# A fitted model's guesses for real and hypothetical materials

We ran ML-r2SCAN meta-GGA on NiCoNb<sub>2</sub>Ge<sub>16</sub> in P3, #143 and found that its predicted VBM–CBM gap is 0.0 eV.
When Ca2MgGa6Te4Se8 in P21 is calculated with ML-r²SCAN+rVV10 (remark: without LO-TO splitting), the highest Γ-point phonon frequency is 304 cm⁻¹.
When the point defect Cu<sub>Mg</sub> in TiMg<sub>2</sub>O<sub>4</sub> in P4<sub>1</sub>22, #91 (growth conditions most conducive to defect formation) is calculated with ML-r²SCAN with HSE06 band edges (remark: further charges may be stable), the formation energy with the Fermi level at midgap is 0.5 eV.
When molybdenum dissolved at low concentration in Ag in Fm-3m, #225 is calculated with ML-r2SCAN meta-GGA, the ΔH<sub>sol</sub> (elemental solute reference) is 2.6 eV.
We ran ML-r²SCAN+rVV10 with HSE06 band edges on monolayer PtTe2 on Pb(100) (remark: this method failed a lab check) and found that its Φ<sub>Bn</sub> is 0.7 eV.
We ran ML-r²SCAN+rVV10 on P4/mmm NbRu(110) on F-43m ScNiSb(110) (remark: this method failed a lab check) and found that its interface separation energy is 3.4 J/m2.
When Ta3Re on amorphous SiO2 is calculated with ML-r2SCAN meta-GGA (remark: a learned potential made the glass; this method failed a lab check), the gate electrode EWF is 4.0 eV.
When melt-quenched amorphous Zn-In-Sn-Al-O (cation ratio Zn:In:Sn:Al = 33:30:25:12) is calculated with ML-r²SCAN+rVV10 (remark: a learned potential made the glass), the energy of formation ΔE<sub>f</sub> is -1.9 eV atom⁻¹.
When amorphous Ti76Pb9Si8Ga7 oxide is calculated with ML-r²SCAN+rVV10 (remark: a learned potential made the glass), the density is 4.4 g cm⁻³.
We ran ML-r2SCAN meta-GGA on ZnHgOS in R3m, #160 and found that its formation energy is -0.8 eV atom⁻¹.
We ran ML-r2SCAN meta-GGA on NbAu2 on c-BN(001) and found that its areal energy density of the interface is 4.1 J/m2.
We ran ML-r2SCAN meta-GGA on the a-SiO<sub>2</sub>/a-HfO<sub>2</sub> interface with In–Nb oxide interlayer (cation ratio 50:50, total cation dose 10.9×10¹⁴ cm⁻²) (remark: a learned potential made the glass; this method failed a lab check; the HfO2 is largely crystalline) and found that its threshold voltage shift ΔV<sub>th</sub> is -0.14 V.
We ran ML-HSE06 hybrid DFT on BaSe in Pbam and found that its predicted VBM–CBM gap is 2.6 eV.
We ran ML-r2SCAN meta-GGA on a Tm/AlP(001) stack and found that its areal energy density of the interface is -1.8 J/m2.
We ran ML-r2SCAN meta-GGA on InOsSi in P-3c1, #165 and found that its formation energy is -0.1 eV atom⁻¹.
We ran ML-r²SCAN+U on ZnV2O6 in P-1 and found that its conduction-band effective mass is 4 m₀.